B1 F4 Si1 in Pnma, No. 62; ML-r²SCAN; highest phonon frequency 1290 cm-1
Cs3 K1 Se3 Te1 Th1 in Pnma, No. 62; ML-r²SCAN+rVV10; highest phonon frequency 204 cm-1